These calculated values have been blurred a little, so none is exact.

Approximate HSE | the (Ta(Hf)–O(i)) defect complex in ZrHfO4 (Pc, an ordered alloy) (remark: the host may rearrange around Ta_Hf–O_i(0)) | complex binding energy (> 0 is attractive) for neutral pair from neutral constituents | 1.6 eV
The entry for the (C(B)–Va(N)) defect complex in zinc-blende BN (remark: C_B–v_N can rearrange into a lower defect; v_N can rearrange into a lower defect) records the approximate HSE complex binding energy (> 0 is attractive) for neutral pair from neutral constituents as 3.64 eV.
Question: For the (Nb(Ti)–H(i)) defect complex in antiferrodistortive TiSrO3 (remark: sensitive to the host's soft mode; the perfect host can distort, which the reference lacks), what is the complex binding energy (> 0 is attractive) for neutral pair from neutral constituents in approximate HSE? Answer: about -0.31 eV.
The complex binding energy (> 0 is attractive) for neutral pair from neutral constituents that approximate HSE assigns to B on Ga's site next to Sn on Ga's site in wurtzite GaN (P63mc) is 0.4 eV.
The complex binding energy (> 0 is attractive) for neutral pair from neutral constituents for the (Be(Si)–Cl(C)) defect complex in 4H-SiC (P6_3mc), according to approximate HSE, is 6.39 eV.
Our approximate HSE estimate of the complex binding energy (> 0 is attractive) for neutral pair from neutral constituents for the (F(O)–H(i)) defect complex in cassiterite (SnO2) is -0.3 eV.
For the (Ga(Sn)–N(O)) defect complex in tetragonal rutile SnO2, we find the approximate HSE complex binding energy (> 0 is attractive) for neutral pair from neutral constituents to be 0.58 eV.
The approximate HSE value of the complex binding energy (> 0 is attractive) for neutral pair from neutral constituents for Si on Hf's site next to Si on Hf's site in HfZrO4 (Pc, an ordered alloy) is 0.9 eV.
Within the approximate HSE approximation, the complex binding energy (> 0 is attractive) for neutral pair from neutral constituents for Si on In's site next to a vacancy of P in zinc-blende InP (F-43m) takes the value about 0.44 eV.
The approximate HSE functional places the complex binding energy (> 0 is attractive) for neutral pair from neutral constituents for B on Si's site next to interstitial H in α-quartz SiO2 (P3221) at 6.23 eV.
The table lists the approximate HSE complex binding energy (> 0 is attractive) for neutral pair from neutral constituents for B on Si's site next to Sn on Si's site in diamond cubic Si (Fd-3m) as 0.33 eV.
For the (Al(Zr)–N(O)) defect complex in monoclinic ZrO2 (remark: the host may rearrange around Al_Zr–N_O(0)), the complex binding energy (> 0 is attractive) for neutral pair from neutral constituents expected from approximate HSE is about 1.8 eV.
Modelling the (In(Ge)–In(Ge)) defect complex in Ge with approximate HSE, one finds that the complex binding energy (> 0 is attractive) for neutral pair from neutral constituents is about 0.18 eV.
For Y on Sn's site next to a vacancy of O in α-SnO (P4/nmm) (remark: Y_Sn–v_O(+1) has rearranged away from the named sites), the complex binding energy (> 0 is attractive) for neutral pair from neutral constituents at the approximate HSE level of theory is 0.20 eV.
The approximate HSE data give the complex binding energy (> 0 is attractive) for neutral pair from neutral constituents for the (C(O)–Nb(Hf)) defect complex in baddeleyite-type HfO2 as about 2.18 eV.
